## Nb$_2$CoPt (space group P4/mmm)
ML-r2SCAN results
R(633 nm): 64 %

## Bi$_2$SbSe$_3$ (space group P$\bar{3}$m1)
ML-r²SCAN+rVV10 results
R(633 nm): 49 %

## Pt$_{12}$CuIn$_3$ (space group P4/mmm)
ML-r2SCAN results
R(633 nm): 65 %

## Ti$_2$Fe$_2$Ir$_3$Ru (space group Amm2)
ML-r2SCAN results
R(633 nm): 59 %

## InPbTe$_3$ (space group P2$_1$/m)
ML-r²SCAN+rVV10 results
R(633 nm): 44 %

## V3MgNi4O12 (space group Im-3)
ML-r²SCAN+U results
R(633 nm): 22 %

## Hf4Fe5Ir (space group C2/m)
ML-r2SCAN results
R(633 nm): 56 %

## La$_6$Pt$_{13}$Zn$_4$ (space group Im$\bar{3}$m)
ML-r2SCAN results
R(633 nm): 53 %

## Sc$_4$Rh$_2$CuAg (space group R$\bar{3}$m)
ML-r2SCAN results
R(633 nm): 46 %

## Sc3RhB2 (space group Pbcm)
ML-r2SCAN results
R(633 nm): 52 %

## Sr$_5$Hf$_{42}$Be$_7$Bi$_{14}$P$_9$ (space group P$\bar{6}$2m)
ML-r2SCAN results
R(633 nm): 49 %

## Pd5PtAl6 (space group Immm)
ML-r2SCAN results
R(633 nm): 80 %

## Ce$_4$Rh$_{12}$Zr (space group Im$\bar{3}$m)
ML-r2SCAN results
R(633 nm): 56 %

## Ca4Bi3InO12 (space group Im-3m)
ML-r²SCAN+U results
R(633 nm): 11 %

## Sc6BeSb2Se3 (space group C2/m)
ML-r2SCAN results
R(633 nm): 39 %

## YGaIrIn (space group F-43m)
ML-r2SCAN results
R(633 nm): 55 %

## HfZr$_2$TiN$_4$ (space group P2/m)
ML-r2SCAN results
R(633 nm): 91 %

## ordered La₄Te₀.₅Se₀.₅S₂N (space group C2/m)
ML-r²SCAN+rVV10 results
R(633 nm): 23 %

## Zn6Nb5Sb (space group Immm)
ML-r2SCAN results
R(633 nm): 53 %

## Ti$_4$NaC$_2$S (space group P$\bar{6}$m2)
ML-r2SCAN results
R(633 nm): 45 %

## La3Cu8Al3 (space group C2/m)
ML-r2SCAN results
R(633 nm): 60 %

## Sc6GaTe2S3 (space group C2/m)
ML-r2SCAN results
R(633 nm): 43 %

## Ni$_2$CuGa$_4$ (space group I4/mmm)
ML-r2SCAN results
R(633 nm): 52 %

## Li$_4$Ag$_4$In (space group P$\bar{3}$m1)
ML-r2SCAN results
R(633 nm): 88 %

## In$_6$Hg$_6$SbTe$_6$P$_2$O$_6$ (space group C2/m)
ML-r²SCAN+rVV10 results
R(633 nm): 35 %

## Ba$_2$Au$_3$Ga (space group Fmmm)
ML-r2SCAN results
R(633 nm): 56 %

## ZnCuGa (space group P6$_3$mc)
ML-r2SCAN results
R(633 nm): 68 %

## PbInTe$_2$ (space group R3m)
ML-r2SCAN results
R(633 nm): 45 %

## La2ZrZn8Cu3 (space group Pc)
ML-r2SCAN results
R(633 nm): 61 %

## Hf$_3$TaTi$_4$Si$_{16}$ (space group P2$_1$2$_1$2)
ML-r2SCAN results
R(633 nm): 51 %

## HfTaAu2 (space group P21/m)
ML-r2SCAN results
R(633 nm): 53 %

## Ba2Rh12Ga7 (space group Pm)
ML-r2SCAN results
R(633 nm): 60 %